Surrogate-model predictions

ML-predicted r2SCAN+rVV10 run on Pnma Ni3B(010) on C2/c Cu6Sn5(110) finished: work of separation = 3.71 J/m²